Surrogate-model predictions

Pt3Sn(111) deposited on BeO(11−20) / ML-predicted r2SCAN+rVV10 (remark: this method failed a lab check: a work of adhesion's change between two substrates) / interfacial cleavage energy: 0.58 J/m²
P-1 Te3SeO8(001) covered by Pnma Ca2SiO4(110) / ML-predicted r2SCAN+rVV10 / work of separation (WoS): 0.68 J/m²
P63/mmc Ti2InN(0001) on P42/mnm RuO2(100) / ML-predicted r2SCAN+rVV10 / work of separation (WoS): 5.56 J/m²
P2_1/m ZrS3(001) covered by R-3m RbTbS2(10-14) / ML-predicted r2SCAN+rVV10 / work of separation (WoS): 0.29 J/m²
Pa-3 CuS2(110) on Cmcm Sr2Ta2O7(010) / ML-predicted r2SCAN+rVV10 (remark: this method failed a lab check: work of separation) / work of separation (WoS): 0.44 J/m²
I4_1/amd TbAsO4(100) covered by P6_3/mmc C(0001) / ML-predicted r2SCAN+rVV10 (remark: this method failed a lab check: work of separation) / work of separation (WoS): 0.32 J/m²
P6/mmm YGa2(11-20) covered by Pnma IrGe(101) / ML-predicted r2SCAN+rVV10 / work of separation (WoS): 2.95 J/m²
C2/c Li3TaO4(001) covered by Fm-3m Ir(100) / ML-predicted r2SCAN+rVV10 (remark: this method failed a lab check: work of separation) / work of separation (WoS): 1.37 J/m²